Machine-learning estimates, not calculations

compound, theory, remark, work of separation [J m⁻²]
TiAl3-type NbGa₃(112) grown on α-Bi₂Ti₄O₁₁(100), ML-estimated r²SCAN+rVV10, this method failed a lab check: work of separation, 0.54
hexagonal YGa₂(0001) grown on orthorhombic SrGd₂O₄(001), ML-estimated r²SCAN+rVV10, this method failed a lab check: work of separation, 1.86
rhombohedral LiRhO₂(10-14) grown on orthorhombic calcium zirconate (010), ML-estimated r²SCAN+rVV10, -, 2.19
hexagonal yttrium disilicide (10-10) grown on γ-Ni(100), ML-estimated r²SCAN+rVV10, -, 4.07
Cmcm HfSi2(010) on I4/mmm SnF4(001), ML-estimated r²SCAN+rVV10, this method failed a lab check: work of separation, 2.35
hexagonal scandium diboride (0001) grown on cubic sodium selenide (110), ML-estimated r²SCAN+rVV10, this method failed a lab check: work of separation, 1.23
monoclinic titanium monoxide (001) grown on trigonal tellurium(10-10), ML-estimated r²SCAN+rVV10, this method failed a lab check: work of separation, 2.02
P63/mmc Zr3Al3C5(0001) on Cmmm BiTi8O7(010), ML-estimated r²SCAN+rVV10, -, 2.13
hexagonal titanium(10-10) grown on body-centered cubic tungsten(100), ML-estimated r²SCAN+rVV10, -, 6.05
monoclinic tantalum diarsenide (10-1) grown on cubic niobium monoxide (100), ML-estimated r²SCAN+rVV10, -, 2.62
P6/mmm YGa2(11-20) on P63/mmc Sr(0001), ML-estimated r²SCAN+rVV10, -, 1.98
monoclinic hafnium tritelluride (001) grown on tetragonal barium titanate (210), ML-estimated r²SCAN+rVV10, this method failed a lab check: work of separation, 0.5
Cu(001) on BaO(110) (rock salt structure), ML-estimated r²SCAN+rVV10, this method failed a lab check: a work of adhesion's change between two substrates, 1.1
body-centered cubic molybdenum(111) grown on cubic aluminum phosphide (111)B, ML-estimated r²SCAN+rVV10, this method failed a lab check: work of separation, 3.36
cubic YPd₃(110) grown on orthorhombic Pd₃Te₂(010), ML-estimated r²SCAN+rVV10, -, 2.7
cubic yttrium dihydride (111) grown on D019 trititanium aluminide (10-10), ML-estimated r²SCAN+rVV10, -, 2.19